Machine-learning estimates, not calculations

| compound | method | remark | work of separation [J m-2] |
|---|---|---|---|
| ZrTe3(001) with a Hf3AlN(001) overlayer | ML-predicted r2SCAN+rVV10 | - | 1.78 |
| Pnma ThSe2(101) on Fd-3m Ca2Nb2O7(110) | ML-predicted r2SCAN+rVV10 | - | 0.43 |
| TmMg(100) with a Ru7B3(0001) overlayer | ML-predicted r2SCAN+rVV10 | - | 4.37 |
| Cr3C(001) with a PdCoO2(01-15) overlayer | ML-predicted r2SCAN+rVV10 | - | 4.54 |
| Cu6Sn5(001) with a ScAs(100) overlayer | ML-predicted r2SCAN+rVV10 | - | 1.16 |
| Te2SO7(110) with a Mg2PN3(100) overlayer | ML-predicted r2SCAN+rVV10 | - | 1.33 |
| Cu(100) with a Sr2Ru3O10(100) overlayer | ML-predicted r2SCAN+rVV10 | - | 1.8 |
| PrMg(110) with a ScGe2(010) overlayer | ML-predicted r2SCAN+rVV10 | - | 2.4 |
| hexagonal MoS2(0001) with a V(111) overlayer | ML-predicted r2SCAN+rVV10 | this method failed a lab check: work of separation | 2.17 |
| Sc2O2S(0001) with a NbAs2(20-1) overlayer | ML-predicted r2SCAN+rVV10 | this method failed a lab check: work of separation | 0.62 |
| Hf(10-11) with a PtGe(011) overlayer | ML-predicted r2SCAN+rVV10 | - | 3.66 |
| Pm-3m PbTiO3(110) on I-42d CuAlSe2(110) | ML-predicted r2SCAN+rVV10 | - | 1.64 |